Calculated results with some random noise added

{"formula": "HfZrO4", "sg": "Pc", "case": "Al on Hf's site next to Si on Hf's site, an ordered alloy", "xc": "approximate HSE06", "remark": "the host may rearrange around Al_Hf–Si_Hf(+2); the host may rearrange around Al_Hf(+1)", "complex binding energy with E_F at the host's own trapped hole's level [eV]": 0.67}